These calculated values have been blurred a little, so none is exact.

The approximate r²SCAN+rVV10 with HSE06 band edges functional places the conduction-band offset (Sr3BiN minus LuNbO4) for a film of Pm-3m Sr3BiN(110) on C2/c LuNbO4(010) at 0.4 eV.
With approximate r²SCAN+rVV10 with HSE06 band edges, the conduction-band offset (Ge3N4 minus GaAs) for a film of P31c Ge3N4(10-10) on F-43m GaAs(110) is about 1.8 eV.
Going by approximate r²SCAN+rVV10 with HSE06 band edges, the conduction-band offset (InP minus Ba3MgNb2O9) for a film of F-43m InP(110) on P-3m1 Ba3MgNb2O9(11-20) should be about -0.10 eV.
Q: What is the approximate r²SCAN+rVV10 with HSE06 band edges conduction-band offset (BaHCl minus Ga2AsP) for a film of P4/nmm BaHCl(101) on P-4m2 Ga2AsP(100) [zincblende (110)]? A: about 0.0 eV.
In approximate r²SCAN+rVV10 with HSE06 band edges, the conduction-band offset (CdO minus AlAs) associated with a film of Fm-3m CdO(100) on F-43m AlAs(110) is -2.27 eV.
The conduction-band offset (Bi2Te3 minus BaAl2O4) for a film of R-3m Bi2Te3(0001) on P6_322 BaAl2O4(0001), according to approximate r²SCAN+rVV10 with HSE06 band edges, is -4.0 eV.
In the case of a film of P6_3mc GaN(10-10) on I-42m Zr3GeO8(001), the conduction-band offset (GaN minus Zr3GeO8) from approximate r²SCAN+rVV10 with HSE06 band edges is 0.12 eV.
The conduction-band offset (Mg2Ge minus HfSe2) for a film of Fm-3m Mg2Ge(111) on P-3m1 HfSe2(0001), according to approximate r²SCAN+rVV10 with HSE06 band edges, is about 0.36 eV.
The approximate r²SCAN+rVV10 with HSE06 band edges result for the conduction-band offset (LiI minus La2O3) of Fm-3m LiI(110) on P-3m1 La2O3(0001) is 0.69 eV.
For a film of Cmcm BaCu4S3(010) on P-6m2 InSe(0001), we find the approximate r²SCAN+rVV10 with HSE06 band edges conduction-band offset (BaCu4S3 minus InSe) to be 0.57 eV.
